At the ML-HSE06+SOC level, the AlGaSb (Al content 37.5%)/InAlSb (In content 6.25%) interface on GaSb(001) (remark: this method failed a lab check) shows a valence band offset Ev(Al0.375Ga0.625Sb) − Ev(In0.0625Al0.9375Sb) of 0.22 eV. According to ML-HSE06+SOC, the GaAsSb (Sb content 62.5%)/GaAsSb (Sb content 93.75%) interface on GaSb(110) (remark: this method failed a lab check) has a valence band offset Ev(GaAs0.375Sb0.625) − Ev(GaAs0.0625Sb0.9375) of -0.07 eV. According to ML-HSE06+SOC, the GaAsSb (Sb content 18.75%)/InP interface on InP(001) (remark: this method failed a lab check) has a valence band offset Ev(GaAs0.8125Sb0.1875) − Ev(InP) of 0.71 eV. According to ML-HSE06+SOC, the InAlAs (In content 56.25%)/In0.375Ga0.625As0.75Sb0.25 interface on InP(001) (remark: this method failed a lab check) has a valence band offset Ev(In0.5625Al0.4375As) − Ev(In0.375Ga0.625As0.75Sb0.25) of -0.52 eV. According to ML-HSE06+SOC, the InGaAs (In content 68.75%)/MgS0.4375Se0.1875Te0.375 interface on GaSb(001) (remark: this method failed a lab check) has a valence band offset Ev(In0.6875Ga0.3125As) − Ev(MgS0.4375Se0.1875Te0.375) of 1.08 eV. At the ML-HSE06+SOC level, the Ge/Zn0.3125Mg0.6875Se0.0625Te0.9375 interface on In0.125Al0.875As(110) (remark: this method failed a lab check) shows a valence band offset Ev(Ge) − Ev(Zn0.3125Mg0.6875Se0.0625Te0.9375) of 0.81 eV. According to ML-HSE06+SOC, In0.1875Ga0.8125As0.25Sb0.75/In0.125Al0.75Ga0.125As on In0.375Ga0.625Sb(001) (remark: this method failed a lab check) has a valence band offset Ev(In0.1875Ga0.8125As0.25Sb0.75) − Ev(In0.125Al0.75Ga0.125As) of 0.53 eV. According to ML-HSE06+SOC, AlAs/AlP0.625Sb0.375 on GaAs(001) (remark: this method failed a lab check) has a valence band offset Ev(AlAs) − Ev(AlP0.625Sb0.375) of -0.56 eV. At the ML-HSE06+SOC level, the AlGaAs (Al content 18.75%)/InGaP (In content 50%) interface on GaAs0.5P0.5(001) (remark: this method failed a lab check) shows a valence band offset Ev(Al0.1875Ga0.8125As) − Ev(In0.5Ga0.5P) of 0.39 eV. At the ML-HSE06+SOC level, the AlGaAs (Al content 93.75%)/SiGe (Ge content 87.5%) interface on AlP(110) (remark: this method failed a lab check) shows a valence band offset Ev(Al0.9375Ga0.0625As) − Ev(Si0.125Ge0.875) of -1.14 eV. According to ML-HSE06+SOC, the GaAlAs (Ga content 6.25%)/Al0.375Ga0.625As0.875Sb0.125 interface on GaAs(110) (remark: this method failed a lab check) has a valence band offset Ev(Ga0.0625Al0.9375As) − Ev(Al0.375Ga0.625As0.875Sb0.125) of -0.58 eV. At the ML-HSE06+SOC level, the AlAsP (P content 6.25%)/CdSeTe (Te content 31.25%) interface on GaSb(001) (remark: this method failed a lab check) shows a valence band offset Ev(AlAs0.9375P0.0625) − Ev(CdSe0.6875Te0.3125) of 0.24 eV. At the ML-HSE06+SOC level, In0.75Ga0.25As/AlAs on GaAs(110) (remark: this method failed a lab check) shows a valence band offset Ev(In0.75Ga0.25As) − Ev(AlAs) of 0.87 eV. At the ML-HSE06+SOC level, the AlAsP (P content 37.5%)/SiGe (Ge content 75%) interface on GaAs(110) (remark: this method failed a lab check) shows a valence band offset Ev(AlAs0.625P0.375) − Ev(Si0.25Ge0.75) of -1.19 eV. At the ML-HSE06+SOC level, the Si0.46875Ge0.40625Sn0.125/Si0.09375Ge0.84375Sn0.0625 interface on Ge(110) (remark: this method failed a lab check) shows a valence band offset Ev(Si0.46875Ge0.40625Sn0.125) − Ev(Si0.09375Ge0.84375Sn0.0625) of -0.22 eV. At the ML-HSE06+SOC level, the InAsSb (Sb content 6.25%)/In0.6875Al0.3125As0.625P0.375 interface on InP(001) (remark: this method failed a lab check) shows a valence band offset Ev(InAs0.9375Sb0.0625) − Ev(In0.6875Al0.3125As0.625P0.375) of 0.53 eV. According to ML-HSE06+SOC, the GeSn (Sn content 3.125%)/Ge interface on Ge(110) (remark: this method failed a lab check) has a valence band offset Ev(Ge0.96875Sn0.03125) − Ev(Ge) of 0.08 eV. According to ML-HSE06+SOC, the SiGe (Ge content 25%)/SiGe (Ge content 59.375%) interface on Si0.75Ge0.25(110) (remark: this method failed a lab check) has a valence band offset Ev(Si0.75Ge0.25) − Ev(Si0.40625Ge0.59375) of -0.36 eV. At the ML-HSE06+SOC level, the AlAs/In0.375Al0.0625Ga0.5625As0.125P0.875 interface on Hg0.4375Mg0.5625Se(001) (remark: this method failed a lab check) shows a valence band offset Ev(AlAs) − Ev(In0.375Al0.0625Ga0.5625As0.125P0.875) of -0.21 eV. At the ML-HSE06+SOC level, Si0.1875Ge0.78125Sn0.03125/Ge on In0.75Al0.25As(001) (remark: this method failed a lab check) shows a valence band offset Ev(Si0.1875Ge0.78125Sn0.03125) − Ev(Ge) of -0.07 eV. At the ML-HSE06+SOC level, the AlGaN (Al content 12.5%)/In0.125Al0.25Ga0.625N interface on Al0.25Ga0.75N(0001) (remark: this method failed a lab check) shows a valence band offset Ev(Al0.125Ga0.875N) − Ev(In0.125Al0.25Ga0.625N) of -0.09 eV. According to ML-HSE06+SOC, Sn/In0.5625Al0.4375As on GaAs(001) (remark: this method failed a lab check) has a valence band offset Ev(Sn) − Ev(In0.5625Al0.4375As) of 0.75 eV. According to ML-HSE06+SOC, the InAlAs (In content 93.75%)/In0.4375Al0.5625As0.125Sb0.875 interface on In0.375Al0.625Sb(110) (remark: this method failed a lab check) has a valence band offset Ev(In0.9375Al0.0625As) − Ev(In0.4375Al0.5625As0.125Sb0.875) of -0.20 eV. At the ML-HSE06+SOC level, Hg0.5625Cd0.4375S0.75Se0.25/In0.125Ga0.875As on In0.375Al0.625As(001) (remark: this method failed a lab check) shows a valence band offset Ev(Hg0.5625Cd0.4375S0.75Se0.25) − Ev(In0.125Ga0.875As) of -0.72 eV. According to ML-HSE06+SOC, the Al0.6875Ga0.3125P0.8125Sb0.1875/GaAs0.0625P0.8125Sb0.125 interface on In0.375Al0.625As(001) (remark: this method failed a lab check) has a valence band offset Ev(Al0.6875Ga0.3125P0.8125Sb0.1875) − Ev(GaAs0.0625P0.8125Sb0.125) of -0.29 eV. At the ML-HSE06+SOC level, the In0.4375Ga0.5625As0.625P0.375/In0.0625Al0.9375As0.4375Sb0.5625 interface on Ge(110) (remark: this method failed a lab check) shows a valence band offset Ev(In0.4375Ga0.5625As0.625P0.375) − Ev(In0.0625Al0.9375As0.4375Sb0.5625) of -0.40 eV. According to ML-HSE06+SOC, the In0.625Al0.0625Ga0.3125P/Al0.5Ga0.5As0.75Sb0.25 interface on Al0.0625Ga0.9375As(001) (remark: this method failed a lab check) has a valence band offset Ev(In0.625Al0.0625Ga0.3125P) − Ev(Al0.5Ga0.5As0.75Sb0.25) of -0.63 eV. According to ML-HSE06+SOC, the InAlAs (In content 56.25%)/In0.75Al0.25As0.75Sb0.25 interface on InAs0.625Sb0.375(001) (remark: this method failed a lab check) has a valence band offset Ev(In0.5625Al0.4375As) − Ev(In0.75Al0.25As0.75Sb0.25) of -0.15 eV. According to ML-HSE06+SOC, the InAlN (In content 12.5%)/InGaN (In content 12.5%) interface on AlN(0001) (remark: this method failed a lab check) has a valence band offset Ev(In0.125Al0.875N) − Ev(In0.125Ga0.875N) of -0.71 eV. At the ML-HSE06+SOC level, the InAlN (In content 25%)/AlGaN (Al content 12.5%) interface on Al0.5Ga0.5N(0001) (remark: this method failed a lab check) shows a valence band offset Ev(In0.25Al0.75N) − Ev(Al0.125Ga0.875N) of -0.07 eV. At the ML-HSE06+SOC level, the Zn0.25Cd0.5Mg0.25Se/CdMgS (Cd content 31.25%) interface on InP(110) (remark: this method failed a lab check) shows a valence band offset Ev(Zn0.25Cd0.5Mg0.25Se) − Ev(Cd0.3125Mg0.6875S) of 0.86 eV. At the ML-HSE06+SOC level, the SiGe (Ge content 28.125%)/Al0.375Ga0.625As0.5625P0.4375 interface on GaAs(001) (remark: this method failed a lab check) shows a valence band offset Ev(Si0.71875Ge0.28125) − Ev(Al0.375Ga0.625As0.5625P0.4375) of 0.41 eV.